Estimates, from a fitted model

# ML-estimated static dielectric constant
SrLu<sub>4</sub>(AlO<sub>4</sub>)<sub>6</sub>: 10
Ba<sub>3</sub>Zn<sub>3</sub>Te<sub>2</sub>O<sub>12</sub>: 13
NdVTaO<sub>6</sub>: 30
YAuO<sub>3</sub>: 11
cupric iodide (CuI<sub>2</sub>): 7.9
Mg<sub>4</sub>ScBi<sub>3</sub>O<sub>10</sub>: 25
LiBrO<sub>3</sub>: 6.6
Dy<sub>7</sub>Fe<sub>3</sub>O<sub>15</sub>: 15
NaZr2TaH3N3O4: 26
NaScAs<sub>2</sub>Se<sub>7</sub>: 14
Ba<sub>3</sub>Ca<sub>2</sub>V<sub>4</sub>O<sub>15</sub>: 12
K2Cr2WO10: 7.5
InC3S3: 7.5
NaMgBS<sub>3</sub>: 9
Ba<sub>3</sub>Al<sub>6</sub>Ga<sub>2</sub>O<sub>15</sub>: 10
GdZn4B3O10: 9
LaBiSTeO: 62
Ag2Bi2Te3Mo2O18: 24
Cd<sub>2</sub>C: 19
Ba<sub>1.4</sub>Fe<sub>0.6</sub>InNbMo<sub>0.02</sub>O<sub>6.06</sub>: 28
CaGdHfTaO7: 30
PbTi<sub>0.86</sub>Hf<sub>0.14</sub>O<sub>3</sub>: 120
InCuSe<sub>1.88</sub>Te<sub>0.12</sub>: 12
Sr<sub>3</sub>S<sub>4</sub>: 11